compound  symmetry  method  electronic dielectric constant
LaP3Se9  P21/m  ML-hybrid DFT (HSE06)  5.97